# Properties predicted by machine learning for materials that may not exist (not first-principles results)

[ML-DFT-r2SCAN] MnCoP2 [Pnma]: ρ(300 K) = 49 μΩ·cm
[ML-DFT-r2SCAN] La₄Ir₂Ge [I4̄m2]: ρ(300 K) = 229 μΩ·cm